# Machine-learning estimates for materials that may not exist (not simulated directly)

Calculations on As2 Ba3 Cd5 S12 Te1 in R3 with ML-HSE yield an electronic permittivity of 5.45.

Calculations on Ba4Mg2U3Pb3S18 in P-4 with ML-r²SCAN yield an electronic permittivity of 6.96.

With ML-HSE06, on the structure from r²SCAN, we obtain for Ba2 Cu1 O8 V2 in P1̄ an electronic permittivity of 3.48.

With ML-r²SCAN, we obtain for Ag2 Au1 F6 Y1 in C2/m an electronic permittivity of 3.11.

With ML-HSE, we obtain for La1 O8 Tl1 W2 in P2 an electronic permittivity of 4.17.

Calculations on Al4 C1 N2 O1 in I4̄2m with ML-HSE yield an electronic permittivity of 4.47.

With ML-r²SCAN, we obtain for TaV2O6N in Pa-3 an electronic permittivity of 5.04.

Calculations on Re2 S3 Se1 in P1̄ with ML-r²SCAN and r²SCAN+rVV10 yield an electronic permittivity of 10.8.